an ML model of a dielectric-dependent hybrid+SOC gives K0.5Ag0.5Ta0.5Nb0.5O3/Ca0.5Pb0.5HfO3 on SrHf0.25Ti0.75O3(001) (remark: this method failed a lab check) a CBO (Ca0.5Pb0.5HfO3 − K0.5Ag0.5Ta0.5Nb0.5O3) of 2.12 eV. an ML model of a dielectric-dependent hybrid+SOC gives PbZrO3/SrHfO3 on LaScO3(001) (remark: this method failed a lab check) a CBO (SrHfO3 − PbZrO3) of 1.73 eV. an ML model of a dielectric-dependent hybrid+SOC gives the interface of BaHfxGe1−xO3 (x = 0.25) with Ba0.5Sr0.5Hf0.25Sn0.75O3 on a (001) CaHfO3 substrate (remark: this method failed a lab check) a CBO (Ba0.5Sr0.5Hf0.25Sn0.75O3 − BaHf0.25Ge0.75O3) of 1.09 eV. an ML model of a dielectric-dependent hybrid+SOC predicts that the interface of PbTiO3 with YLuO3 on a (001) Sr0.5Pb0.5HfO3 substrate (remark: this method failed a lab check) has a CBO (YLuO3 − PbTiO3) of 3.40 eV. an ML model of a dielectric-dependent hybrid+SOC gives the interface of NaSbO3 with LaScxIn1−xO3 (x = 0.25) on a (001) K0.5Ag0.5Ta0.5Nb0.5O3 substrate (remark: this method failed a lab check) a CBO (LaSc0.25In0.75O3 − NaSbO3) of 3.37 eV. an ML model of a dielectric-dependent hybrid+SOC gives the interface of β-(InxGa1−x)2O3 (x = 0.25) with β-Al0.25In0.5Ga1.25O3 on a (010) β-Al0.5Ga1.5O3 substrate (remark: this method failed a lab check) a CBO (β-Al0.25In0.5Ga1.25O3 − β-In0.5Ga1.5O3) of 0.20 eV. an ML model of a dielectric-dependent hybrid+SOC gives the interface of PbTixGe1−xO3 (x = 0.25) with PbHfxTi1−xO3 (x = 0.75) on a (001) Ba0.5Pb0.5HfO3 substrate (remark: this method failed a lab check) a CBO (PbHf0.75Ti0.25O3 − PbTi0.25Ge0.75O3) of 1.00 eV. an ML model of a dielectric-dependent hybrid+SOC gives the interface of SrSnO3 with CaxPb1−xSnO3 (x = 0.5) on a (001) KTaO3 substrate (remark: this method failed a lab check) a CBO (Ca0.5Pb0.5SnO3 − SrSnO3) of 0.36 eV. an ML model of a dielectric-dependent hybrid+SOC gives the interface of β-(AlxGa1−x)2O3 (x = 0.625) with β-Al0.75In0.5Ga0.75O3 on a (010) β-Al0.25Ga1.75O3 substrate (remark: this method failed a lab check) a CBO (β-Al0.75In0.5Ga0.75O3 − β-Al1.25Ga0.75O3) of -1.41 eV. an ML model of a dielectric-dependent hybrid+SOC gives the interface of NaTaxSb1−xO3 (x = 0.25) with LaAlO3 on a (001) NaSbO3 substrate (remark: this method failed a lab check) a CBO (LaAlO3 − NaTa0.25Sb0.75O3) of 1.54 eV. an ML model of a dielectric-dependent hybrid+SOC gives the interface of AgNbO3 with KNbO3 on a (001) BaSn0.5Ti0.5O3 substrate (remark: this method failed a lab check) a CBO (KNbO3 − AgNbO3) of 0.02 eV. an ML model of a dielectric-dependent hybrid+SOC gives the interface of LaAlxIn1−xO3 (x = 0.75) with SrHfO3 on a (001) SrTiO3 substrate (remark: this method failed a lab check) a CBO (SrHfO3 − LaAl0.75In0.25O3) of -0.34 eV. an ML model of a dielectric-dependent hybrid+SOC predicts that the interface of LaScxLu1−xO3 (x = 0.25) with SrSnO3 on a (001) PrScO3 substrate (remark: this method failed a lab check) has a CBO (SrSnO3 − LaSc0.25Lu0.75O3) of -3.20 eV. an ML model of a dielectric-dependent hybrid+SOC predicts that the interface of KNbO3 with LaxY1−xScO3 (x = 0.5) on a (001) SrHf0.25Ti0.75O3 substrate (remark: this method failed a lab check) has a CBO (La0.5Y0.5ScO3 − KNbO3) of 3.41 eV. an ML model of a dielectric-dependent hybrid+SOC gives the interface of BaHfxTi1−xO3 (x = 0.75) with BaSnO3 on a (001) LaScO3 substrate (remark: this method failed a lab check) a CBO (BaSnO3 − BaHf0.75Ti0.25O3) of -1.43 eV. an ML model of a dielectric-dependent hybrid+SOC predicts that BaZr0.5Sn0.5O3/LaGaO3 on BaTiO3(001) (remark: this method failed a lab check) has a CBO (LaGaO3 − BaZr0.5Sn0.5O3) of -0.80 eV. an ML model of a dielectric-dependent hybrid+SOC predicts that the interface of β-(AlxGa1−x)2O3 (x = 0.125) with β-(InxGa1−x)2O3 (x = 0.25) on a (−201) β-Al1.25In0.5Ga0.25O3 substrate (remark: this method failed a lab check) has a CBO (β-In0.5Ga1.5O3 − β-Al0.25Ga1.75O3) of -0.28 eV. an ML model of a dielectric-dependent hybrid+SOC gives the interface of β-Al0.25In0.5Ga1.25O3 with β-(AlxGa1−x)2O3 (x = 0.75) on a (−201) β-Al0.75In0.25GaO3 substrate (remark: this method failed a lab check) a CBO (β-Al1.5Ga0.5O3 − β-Al0.25In0.5Ga1.25O3) of 1.22 eV. an ML model of a dielectric-dependent hybrid+SOC predicts that β-AlGaO3/β-Al0.25In0.25Ga1.5O3 on β-Al0.75Ga1.25O3(−201) (remark: this method failed a lab check) has a CBO (β-Al0.25In0.25Ga1.5O3 − β-AlGaO3) of -0.81 eV. an ML model of a dielectric-dependent hybrid+SOC gives the interface of β-(AlxIn1−x)2O3 (x = 0.75) with β-(AlxGa1−x)2O3 (x = 0.75) on a (010) β-AlGaO3 substrate (remark: this method failed a lab check) a CBO (β-Al1.5Ga0.5O3 − β-Al1.5In0.5O3) of 0.82 eV. an ML model of a dielectric-dependent hybrid+SOC predicts that the interface of BaxCa1−xHfO3 (x = 0.5) with KTaO3 on a (001) Ba0.5Sr0.5Sn0.25Ge0.75O3 substrate (remark: this method failed a lab check) has a CBO (KTaO3 − Ba0.5Ca0.5HfO3) of -2.05 eV. an ML model of a dielectric-dependent hybrid+SOC predicts that the interface of SrxCa1−xZrO3 (x = 0.5) with YInO3 on a (001) LaScO3 substrate (remark: this method failed a lab check) has a CBO (YInO3 − Sr0.5Ca0.5ZrO3) of -0.52 eV. an ML model of a dielectric-dependent hybrid+SOC gives the interface of BaxSr1−xTiO3 (x = 0.5) with LaAlxY1−xO3 (x = 0.5) on a (001) Ba0.5Sr0.5TiO3 substrate (remark: this method failed a lab check) a CBO (LaAl0.5Y0.5O3 − Ba0.5Sr0.5TiO3) of 3.12 eV. an ML model of a dielectric-dependent hybrid+SOC predicts that the interface of β-(AlxGa1−x)2O3 (x = 0.625) with β-Al0.25In0.25Ga1.5O3 on a (010) β-Al1.5Ga0.5O3 substrate (remark: this method failed a lab check) has a CBO (β-Al0.25In0.25Ga1.5O3 − β-Al1.25Ga0.75O3) of -1.48 eV.